Learned estimates of DFT results (not simulated directly):

ML-r2SCAN+D3 run on a-Ga33Ge9Si7As41Te10 (remark: a learned potential made the glass) finished: predicted E_g excluding tail states = 1.5 eV
ML-DFT-HSE06 run on a-Ga12As15Se73 (remark: a learned potential made the glass) finished: predicted E_g excluding tail states = 1.9 eV
ML-DFT-r2SCAN run on a-(Al2O3)0.658(Ta2O5)0.144(SiO2)0.198 (remark: a learned potential made the glass) finished: predicted band gap (tail states included) = 4.0 eV
ML-DFT-r2SCAN run on a-Mg0.62Si0.38O0.794N0.391 (remark: a learned potential made the glass) finished: predicted band gap (tail states included) = 3.0 eV
ML-DFT-HSE06 run on a-As30Sb37S33 (remark: a learned potential made the glass) finished: predicted E_g excluding tail states = 1.7 eV
ML-DFT-HSE06 run on a-Ga20Si11As15Se4S50 (remark: a learned potential made the glass) finished: predicted E_g excluding tail states = 2.7 eV
ML-r2SCAN+D3 run on a-Ga11As29Sb15S45 (remark: a learned potential made the glass) finished: predicted E_g excluding tail states = 1.6 eV
ML-DFT-r2SCAN run on amorphous Ge92Mg4Ti4 oxynitride with 18% N (remark: a learned potential made the glass) finished: predicted band gap (tail states included) = 2.7 eV
ML-r2SCAN+D3 run on a-Ga7Te64Se29 (remark: a learned potential made the glass) finished: predicted E_g excluding tail states = 0.9 eV
ML-DFT-HSE06 run on a-Ge14As24Sb21Te18S23 (remark: a learned potential made the glass) finished: predicted E_g excluding tail states = 1.6 eV
ML-r2SCAN+D3 run on amorphous Sb16Ge9Se55S20 (remark: a learned potential made the glass) finished: predicted E_g excluding tail states = 1.5 eV
ML-DFT-HSE06 run on a-Ge22As9Se69 (remark: a learned potential made the glass) finished: predicted E_g excluding tail states = 2.4 eV